Approximate values from a learned model for possibly hypothetical materials (not calculations)

ML-r2SCAN+rVV10 gives CuPd(110) on rutile-structured IrO2(110) (remark: this method failed a lab check) a work of separation of 2.25 J/m². ML-r2SCAN+rVV10 gives Nb(110) on FeSi-structured CoSi(110) (remark: this method failed a lab check) a work of separation of 4.10 J/m². ML-r2SCAN+rVV10 gives Sr(111) on γ-LiAlO2-structured LiAlO2(100) (remark: this method failed a lab check) a work of separation of 0.47 J/m². ML-r2SCAN+rVV10 predicts that Sb(0001) on orthorhombic perovskite-structured YAlO3(100) (remark: this method failed a lab check) has a work of separation of 0.43 J/m². ML-r2SCAN+rVV10 predicts that AgMg(110) on VB(111) (CrB structure) (remark: this method failed a lab check) has a work of separation of 2.59 J/m². ML-r2SCAN+rVV10 gives Zn(0001) on TiO2(101) (anatase type) (remark: this method failed a lab check) a work of separation of 0.54 J/m². ML-r2SCAN+rVV10 gives Pb(001) on α-MoB-structured MoB(110) (remark: this method failed a lab check) a work of separation of 1.54 J/m². ML-r2SCAN+rVV10 gives Cd(0001) on andalusite-structured Al2SiO5(001) (remark: this method failed a lab check) a work of separation of 0.59 J/m². ML-r2SCAN+rVV10 gives Rh(001) on rutile-structured SnO2(110) (remark: this method failed a lab check) a work of separation of 2.03 J/m². ML-r2SCAN+rVV10 gives V(110) on monoclinic tungsten trioxide-structured WO3(010) (remark: this method failed a lab check) a work of separation of 3.12 J/m². ML-r2SCAN+rVV10 gives La(111) on lithium metasilicate-structured Li2SiO3(100) (remark: this method failed a lab check) a work of separation of 0.72 J/m². ML-r2SCAN+rVV10 gives Ta(110) on orthorhombic perovskite-structured LaInO3(100) (remark: this method failed a lab check) a work of separation of 3.28 J/m².